Properties predicted by machine learning for known or invented materials:

When Na3Ta(O2)4 [Fdd2] is calculated with ML-DFT-r2SCAN, the electronic dielectric constant is 2.71.
We ran ML-r2SCAN+rVV10 on glassy Al-Hf-Si-O-N (cation ratio Al:Hf:Si = 58:30:12, N/(N+O) = 0.29) (remark: a learned potential made the glass) and found that its volumetric mass density is 5.49 g/cm^3.
We ran ML-r2SCAN+U and HSE06 on Cs2LuPuBi4O12 [P-1] and found that its electronic dielectric constant is 4.52.
We ran ML-DFT-r2SCAN on a (010)-oriented W4ZnS2 surface [Cmcm] and found that its specific surface energy is 0.12 J m-2.